Estimated by a model fitted to DFT

Crystal; Theory; Remark; Work of separation [J/m2]
PdCu3(111) on a Co2FeAl(111) substrate; ML-predicted r2SCAN+rVV10; -; 3.24
cesium hexachlorostannate (100) on a SrMg2N2(10-11) substrate; ML-predicted r2SCAN+rVV10; -; 0.19
Fm-3m ThSe(100) on Fm-3m LaS(100); ML-predicted r2SCAN+rVV10; -; 1.43
Ti2GaN(10-10) on a Zr3AlN(010) substrate; ML-predicted r2SCAN+rVV10; -; 2.12
copper diselenide (010) on a Ni3Sn4(001) substrate; ML-predicted r2SCAN+rVV10; -; 1.2
RbLaSe2(0001) on an yttrium fluoride (101) substrate; ML-predicted r2SCAN+rVV10; -; 0.25
diyttrium carbide (10-14) on a TiIr3(110) substrate; ML-predicted r2SCAN+rVV10; -; 4.44
Pmc21 AlGaN2(100) [wurtzite (11-20)] on Fdd2 Sr3P4(010); ML-predicted r2SCAN+rVV10; -; 0.94
yttrium monoselenide (100) on a Rb2CaH4(001) substrate; ML-predicted r2SCAN+rVV10; this method failed a lab check: work of separation; 0.31
scandium antimonide (100) on a barium stannate (100) substrate; ML-predicted r2SCAN+rVV10; this method failed a lab check: work of separation; 1.61
Fm-3m TbAs(100) on P63/mmc PtSn(10-10); ML-predicted r2SCAN+rVV10; -; 1.16
lithium(110) coating on molybdenum disilicide (001); ML-predicted r2SCAN+rVV10; this method has passed no lab check, and failed one on pairs that react; 2.29
thallium(0001) coating on Ti-terminated Ti2SC(0001); ML-predicted r2SCAN+rVV10; this method has passed no lab check, and failed one on pairs that react; 2.3
silver subfluoride (10-10) on a NbRu(110) substrate; ML-predicted r2SCAN+rVV10; -; 2.86
nickel monoaluminide (111) on a hexagonal carbon(0001) substrate; ML-predicted r2SCAN+rVV10; -; 0.68
chromium monoboride (010) on a zinc aluminum selenide (001) substrate; ML-predicted r2SCAN+rVV10; this method failed a lab check: work of separation; 1.95
vanadium(100) on a dititanium oxide (10-10) substrate; ML-predicted r2SCAN+rVV10; -; 4.53
YPt2(111) on a SrMg2N2(0001) substrate; ML-predicted r2SCAN+rVV10; this method failed a lab check: work of separation; 1.7
P42/mnm V8N(110) on Fm-3m Li2S(110); ML-predicted r2SCAN+rVV10; this method failed a lab check: work of separation; 1.49
Fm-3m Al(100) on I4/mcm Pt3Ge(101); ML-predicted r2SCAN+rVV10; -; 3.68
P4/nmm BaHCl(001) on Fm-3m NaCl(100); ML-predicted r2SCAN+rVV10; -; 0.22
V2GaC(0001) on a BaMg2P2(10-11) substrate; ML-predicted r2SCAN+rVV10; this method failed a lab check: work of separation; 1.87
rhenium(0001) coating on tungsten monoboride (112); ML-predicted r2SCAN+rVV10; this method has passed no lab check, and failed one on pairs that react; 4.99
HfMo2(100) on an osmium(10-10) substrate; ML-predicted r2SCAN+rVV10; -; 5.68